Th2TiC3 (P-3m1) by ML-r2SCAN => elastic constant (C44) 92 GPa
CsCuUTe3 (Cmcm) by ML-r2SCAN+rVV10 => elastic constant (C44) 12 GPa
ThCr15Cu2As5 (Imm2) by ML-r2SCAN => elastic constant (C44) 69 GPa
CaCo(SO4)2 (C2/m) by ML-r2SCAN+U => elastic constant (C44) 39 GPa
TiMo3B8 (R3m) by ML-r2SCAN => elastic constant (C44) 233 GPa
ZrMoC2 (R3m) by ML-r2SCAN => elastic constant (C44) 196 GPa
K3TiCl6 (P21/c) by ML-r2SCAN+U+rVV10 => elastic constant (C44) 12 GPa
Zr4NiMg (I422) by ML-r2SCAN => elastic constant (C44) 26 GPa
Sc3Co2Sn4 (C2/m) by ML-r2SCAN => elastic constant (C44) 40 GPa
Ta2FeNiGa2 (I-42d) by ML-r2SCAN => elastic constant (C44) 111 GPa
RbTiVS4 (Cm) by ML-r2SCAN => elastic constant (C44) 22 GPa
HfAg3Zn4 (P4/mmm) by ML-r2SCAN => elastic constant (C44) 63 GPa